Q: What does ML-r²SCAN give for Nd$_4$SmTbMo$_2$N$_8$ (space group C2/m)?
A: The formation enthalpy is -1.4 eV/atom.

Task: estimate the ML-r²SCAN result for the crystalline NbTiN$_2$–a-ZrO$_2$ interface, with 2 interfacial O atoms per nm² (remark: a learned potential made the glass; this method failed a lab check).
Answer: effective work function of the metal on the dielectric 4.2 eV

Task: estimate the ML-r²SCAN result for the (0001) facet of YSc$_2$MgCu$_4$ (space group R-3m).
Answer: surface energy σ 1.3 J m⁻²

Task: estimate the ML-RPBE result for the (011) facet of Hf$_6$Th$_3$Si$_4$Sn$_3$ (space group Pmn2$_1$).
Answer: H adsorption energy (RPBE) -0.8 eV